Surrogate-model predictions

tetragonal Cr5B3(112) with a rhombohedral MoB2(10-14) overlayer; ML-r2SCAN+rVV10; work per unit area to separate the interface into two free surfaces: 5.46 J m⁻²
OsB2(110)/Rh(111) interface; ML-r2SCAN+rVV10 (remark: this method has passed no lab check, and failed one on pairs that react); reversible work per unit area to separate the interface into two free surfaces: 4.52 J m⁻²